Estimated by a model fitted to DFT

{"compound": "α-quartz SiO2", "space_group": "P3221", "system": "substitutional Cu on the Si site directly beside substitutional N on the O site", "method": "ML-predicted HSE06", "binding energy when E_F lies at the valence band's top [eV]": 4.21}
{"compound": "InGaZnO4", "space_group": "P2/m", "system": "complex of a Re_Zn substitution and a vacancy on the Zn site, an ordered alloy", "method": "estimated HSE06", "fixed-charge binding energy for Re_Zn(+3) + v_Zn(0) → Re_Zn–v_Zn(+3) [eV]": 1.82}
{"compound": "BN", "space_group": "F-43m", "system": "phosphorus atom occupying a boron site paired with a sulfur atom occupying a nitrogen site", "method": "ML-estimated HSE06", "binding energy of the +3 complex [eV]": -2.22}
{"compound": "m-HfO2", "system": "complex of a Se_O substitution and W substituting for Hf", "method": "ML-predicted HSE06", "defect-pair binding energy for Se_O(+4) + W_Hf(+2) → Se_O–W_Hf(+6) [eV]": -1.34}